At the ML-HSE06 hybrid DFT level, BiBaCs2H [P4/mmm, #123] shows an estimated band gap of 0.85 eV. According to ML-HSE06 hybrid DFT, Mg4PTe4 [R3m, #160] has an estimated band gap of 0.33 eV. At the ML-DD-RSH-CAM with spin-orbit coupling level, ZnSrS2 [Pnma, #62] shows an estimated band gap of 3.93 eV. At the ML-HSE06 hybrid DFT level, Y2RhAl3 [Cm] shows an estimated band gap of 0.00 eV.